tetragonal Ti<sub>2</sub>SnCo in P4/mmm by ML-r²SCAN -> largest principal plasma frequency 3.5 eV